Y2RhO2F4 in P-43n, Y vacancy, in the growth that favours it most by ML-r2SCAN with HSE06 band edges (remark: further charges may be stable) → defect formation energy E^f for a mid-gap Fermi level 1.58 eV
orthorhombic MgHg2Se3 in Imm2, No. 44, magnesium vacancy, in the growth limit that most favours this defect by ML-r2SCAN+rVV10 with HSE06 band edges (remark: further charges may be stable) → defect formation energy E^f for a mid-gap Fermi level 1.46 eV
tetragonal K2MgH2F2 in I4/mmm, No. 139, oxygen at the hydrogen position, in the growth limit that most favours this defect by ML-r2SCAN with HSE06 band edges (remark: further charges may be stable) → defect formation energy E^f for a mid-gap Fermi level 1.25 eV
orthorhombic RaMnN3 in Pbam, No. 55, titanium at the radium position by an ML model of the study of a defect (r2SCAN, against HSE06's band edges, with one trapped carrier's self-interaction removed) (remark: further charges may be stable) → defect formation enthalpy at mid-gap EF under the growth conditions most favourable to the defect 2.73 eV
Cs2BaO2 in P-1, Li on Ba's site by an ML model of the study of a defect (r2SCAN+rVV10, against HSE06's band edges, with one trapped carrier's self-interaction removed) (remark: further charges may be stable) → defect formation enthalpy at mid-gap EF under the growth conditions most favourable to the defect 0.72 eV
rhombohedral Sb2TeSe2 in R3m, No. 160, hydrogen interstitial by an ML model of the study of a defect (r2SCAN+rVV10, against HSE06's band edges) (remark: further charges may be stable) → defect formation enthalpy at mid-gap EF under the growth conditions most favourable to the defect 1.40 eV
triclinic ordered Sb2Se2.625S0.375 in P-1, No. 2, oxygen interstitial by an ML model of the study of a defect (r2SCAN+rVV10, against HSE06's band edges) (remark: further charges may be stable) → defect formation enthalpy at mid-gap EF under the growth conditions most favourable to the defect 0.87 eV
cubic Ba2TmVO6 in Fm-3m, No. 225, barium vacancy, in the growth limit that most favours this defect by ML-r2SCAN with HSE06 band edges (remark: further charges may be stable) → defect formation energy E^f for a mid-gap Fermi level 2.22 eV
Mg2SiSe4 in Pnma, Li on Mg's site, in the growth that favours it most by ML-r2SCAN with HSE06 band edges (remark: further charges may be stable) → defect formation energy E^f for a mid-gap Fermi level -0.25 eV
ErVO4 in I41/a, interstitial H by an ML model of the study of a defect (r2SCAN, against HSE06's band edges) (remark: further charges may be stable) → defect formation enthalpy at mid-gap EF under the growth conditions most favourable to the defect 0.37 eV
cubic NaAlGe in F-43m, No. 216, germanium vacancy, in the growth limit that most favours this defect by ML-r2SCAN with HSE06 band edges (remark: further charges may be stable) → defect formation energy E^f for a mid-gap Fermi level 2.17 eV
rhombohedral BeSnO3 in R3c, No. 161, beryllium vacancy, in the growth limit that most favours this defect by ML-r2SCAN with HSE06 band edges (remark: further charges may be stable) → defect formation energy E^f for a mid-gap Fermi level 3.86 eV
tetragonal ordered Mg0.5Cd0.5SiP2 in I-4, No. 82, dysprosium at the cadmium position, in the growth limit that most favours this defect by ML-r2SCAN with HSE06 band edges (remark: further charges may be stable) → defect formation energy E^f for a mid-gap Fermi level 1.47 eV
monoclinic BeSnAsP in Cc, No. 9, nitrogen at the phosphorus position by an ML model of the study of a defect (r2SCAN, against HSE06's band edges) (remark: further charges may be stable) → defect formation enthalpy at mid-gap EF under the growth conditions most favourable to the defect 2.47 eV
Al2Ge2O7 in C2/c, N on O's site, in the growth that favours it most by ML-r2SCAN with HSE06 band edges (remark: further charges may be stable) → defect formation energy E^f for a mid-gap Fermi level 3.11 eV
wurtzstannite CZTSe, antisite copper on the zinc sublattice, in the growth limit that most favours this defect by ML-r2SCAN with HSE06 band edges (remark: further charges may be stable) → defect formation energy E^f for a mid-gap Fermi level 0.19 eV
SrBi2Ta2O9 in Cmc21, Ca on Bi's site by an ML model of the study of a defect (r2SCAN, against HSE06's band edges) (remark: further charges may be stable) → defect formation enthalpy at mid-gap EF under the growth conditions most favourable to the defect 0.49 eV
tetragonal Rb2HgSnSe4 in I-42m, No. 121, antisite selenium on the rubidium sublattice, in the growth limit that most favours this defect by ML-r2SCAN with HSE06 band edges (remark: further charges may be stable) → defect formation energy E^f for a mid-gap Fermi level 1.12 eV
Ca2HfSnO6 in P21/c, O vacancy by an ML model of the study of a defect (r2SCAN, against HSE06's band edges) (remark: further charges may be stable) → defect formation enthalpy at mid-gap EF under the growth conditions most favourable to the defect 1.74 eV
monoclinic Ca2Ag2S3 in C2/m, No. 12, silver self-interstitial by an ML model of the study of a defect (r2SCAN+rVV10, against HSE06's band edges) (remark: further charges may be stable) → defect formation enthalpy at mid-gap EF under the growth conditions most favourable to the defect 0.92 eV
orthorhombic scandium(III) selenide in Fddd, No. 70, manganese interstitial by an ML model of the study of a defect (r2SCAN, against HSE06's band edges) (remark: further charges may be stable) → defect formation enthalpy at mid-gap EF under the growth conditions most favourable to the defect -0.70 eV
rhombohedral calcium metavanadate in R-3, No. 148, samarium at the calcium position by an ML model of the study of a defect (r2SCAN, against HSE06's band edges) (remark: further charges may be stable) → defect formation enthalpy at mid-gap EF under the growth conditions most favourable to the defect -0.30 eV
trigonal TlGa11As12 in P3m1, No. 156, thallium vacancy, in the growth limit that most favours this defect by ML-r2SCAN with HSE06 band edges (remark: further charges may be stable) → defect formation energy E^f for a mid-gap Fermi level 1.81 eV
monoclinic Sr3Ca6Cd4Sn3Te13Se3 in Cm, No. 8, antisite calcium on the tellurium sublattice, in the growth limit that most favours this defect by ML-r2SCAN+rVV10 with HSE06 band edges (remark: further charges may be stable) → defect formation energy E^f for a mid-gap Fermi level 3.06 eV
Li2MgSnSe4 in I-42m, Sm on Li's site, in the growth that favours it most by ML-r2SCAN with HSE06 band edges (remark: further charges may be stable) → defect formation energy E^f for a mid-gap Fermi level 1.84 eV
monoclinic Pb3SiO5 in P21, No. 4, oxygen self-interstitial, in the growth limit that most favours this defect by ML-r2SCAN with HSE06 band edges (remark: further charges may be stable) → defect formation energy E^f for a mid-gap Fermi level 1.37 eV
orthorhombic Ca3MgO4 in Cmmm, No. 65, thulium at the calcium position, in the growth limit that most favours this defect by ML-r2SCAN with HSE06 band edges (remark: further charges may be stable) → defect formation energy E^f for a mid-gap Fermi level -1.41 eV
monoclinic Sr6Si2O in P21/c, No. 14, silver interstitial by an ML model of the study of a defect (r2SCAN, against HSE06's band edges) (remark: further charges may be stable) → defect formation enthalpy at mid-gap EF under the growth conditions most favourable to the defect 0.95 eV
FrCuTe3Se in P212121, Se vacancy, in the growth that favours it most by ML-r2SCAN+rVV10 with HSE06 band edges (remark: further charges may be stable) → defect formation energy E^f for a mid-gap Fermi level 1.01 eV
InSiTe3 in P-31m, O on Te's site, in the growth that favours it most by ML-r2SCAN+rVV10 with HSE06 band edges (remark: further charges may be stable) → defect formation energy E^f for a mid-gap Fermi level 2.27 eV
monoclinic K2Mg6Si4O15 in P2/c, No. 13, antisite potassium on the magnesium sublattice, in the growth limit that most favours this defect by ML-r2SCAN with HSE06 band edges (remark: further charges may be stable) → defect formation energy E^f for a mid-gap Fermi level 1.14 eV
tetragonal CuMg2GaS4 in I-42m, No. 121, europium at the gallium position, in the growth limit that most favours this defect by ML-r2SCAN with HSE06 band edges (remark: further charges may be stable) → defect formation energy E^f for a mid-gap Fermi level 1.59 eV